# A fitted model's guesses for known or invented materials

Q: What does ML-r2SCAN meta-GGA give for In2Al3 [P4/m]?
A: The C13 is 51 GPa.

Task: estimate the ML-r²SCAN+rVV10 result for Ge2SeS3 [C2/m].
Answer: C13 12 GPa

Q: What does ML-r2SCAN meta-GGA give for Hf5Te4 [I4/m]?
A: The C13 is 49 GPa.

Q: What does ML-r2SCAN meta-GGA give for UZnP6 [C2/m]?
A: The C13 is 40 GPa.

Q: What does ML-r2SCAN meta-GGA give for Ti2Fe4Cu3 [P-3m1]?
A: The C13 is 72 GPa.

Task: estimate the ML-r2SCAN meta-GGA result for La2AgCo7 [P-4m2].
Answer: C13 82 GPa

Q: What does ML-r2SCAN meta-GGA give for La2Al2Ga [R3m]?
A: The C13 is 32 GPa.

Task: estimate the ML-r²SCAN+rVV10 result for Y3HgSb2 [Pmmn].
Answer: C13 41 GPa